Estimated by a model fitted to DFT

Compound	Space group	System	Theory	Result
HfZrO4	Pc	nearest-neighbour pair of Ag occupying one Hf site and Ti occupying one Hf site, an ordered alloy	ML-HSE06	fixed-charge binding energy for Ag_Hf(-2) + Ti_Hf(0) → Ag_Hf–Ti_Hf(-2) 0.34 eV
θ-Al2O3	-	Ga substituting for O paired with In substituting for Al	surrogate HSE06	energy released by the reaction Ga_O(0) + In_Al(0) → Ga_O–In_Al(0) 0.43 eV
ZB GaAs	-	Al on Ga's site next to C on As's site	ML-HSE06	binding energy (positive if they attract) (Al_Ga(0) + C_As(-1) → Al_Ga–C_As(-1)) 0.07 eV
SiGe, ordered as zinc blende (the real alloy is random)	-	B on Si's site next to interstitial Li	ML-estimated HSE06	equilibrium binding energy at the conduction band's bottom 0.36 eV
2H-MoS2	P63/mmc	complex of Ag replacing a Mo atom and Si substituting for S	ML-predicted HSE06	energy released by the reaction Ag_Mo(0) + Si_S(0) → Ag_Mo–Si_S(0) 1.45 eV
diamond cubic Si	Fd-3m	1NN complex of Pt at a site normally held by Si with interstitial Fe	ML-predicted HSE06	association energy for Pt_Si(-1) + Fe_i(0) → Pt_Si–Fe_i(-1) 0.91 eV
monoclinic HfO2	P21/c	As_O-H_i pair	ML-HSE06	binding energy of the +6 complex -0.74 eV
2H-WSe2	-	P_Se-Zr_W complex	estimated HSE06	Fermi-level-dependent binding energy at the conduction band's bottom -1.11 eV
β-Ga2O3	-	complex of aluminum in place of one gallium atom and a nickel interstitial	ML-HSE06	binding energy for Al_Ga(0) + Ni_i(0) → Al_Ga–Ni_i(0) 0.05 eV
monoclinic ZrO2	-	nearest-neighbor pair of indium replacing a zirconium atom and a hafnium atom occupying a zirconium site	ML-predicted HSE06	binding energy in the neutral charge state -0.02 eV
bulk hexagonal BN	-	one Ge atom in place of a host B atom paired with O on the N sublattice at nearest-neighbour distance	ML-estimated HSE06	binding energy at E_F = the valence band's top -1.48 eV
3C-SiC	F-43m	B occupying one Si site paired with Ni at a site normally held by Si at nearest-neighbour distance	ML-estimated HSE06	complex binding energy for total charge -1 0.21 eV
A-type La2O3	-	nearest-neighbour configuration of the F_i defect and one Mn atom in an interstitial position	ML-estimated HSE06	binding energy of the complex formed via F_i(0) + Mn_i(+4) → F_i–Mn_i(+4) 0.69 eV
bixbyite In2O3	-	Al at an In site next to B replacing an In atom	surrogate HSE06	fixed-charge binding energy (q = 0) 0.02 eV
α-quartz SiO2	-	Al_Si substitution next to Cu on the Si site	estimated HSE06	equilibrium binding energy at the valence band's top 0.76 eV
wurtzite GaN	-	F at an interstitial site next to S at a site normally held by N	surrogate HSE06	energy released by the reaction S_N(+1) + F_i(+1) → S_N–F_i(+2) -0.28 eV
zinc-blende GaP	F-43m	Zn_Ga-Na_i pair	ML-predicted HSE06	binding energy for all-neutral constituents 2.73 eV
wurtzite AlN	-	B occupying one Al site in the first coordination shell of an extra Al atom between lattice sites	ML-predicted HSE06	binding energy (positive if they attract) (B_Al(0) + Al_i(-1) → B_Al–Al_i(-1)) 2.61 eV
diamond (C)	-	Ti on the C sublattice as a nearest neighbour of substitutional Si on the C site	surrogate HSE06	binding energy evaluated at the valence band's top -0.4 eV
wurtzite ZnO	P63mc	first-neighbour pair formed by Mg substituting for Zn and a single Se atom replacing O	ML-HSE06	energy released by the reaction Mg_Zn(0) + Se_O(+2) → Mg_Zn–Se_O(+2) -0.14 eV
In0.5Ga0.5As, with In and Ga in alternate (001) planes (the real alloy is mostly random)	-	complex of one Cu atom in an interstitial position and Ge substituting for In at nearest-neighbour separation	ML-estimated HSE06	pair binding energy at total charge 0 -0.28 eV
rhombohedral LaAlO3	R-3c	Si on Al's site next to interstitial Mn	estimated HSE06	pair binding energy (Si_Al(+1) + Mn_i(+4) → Si_Al–Mn_i(+5)) -0.42 eV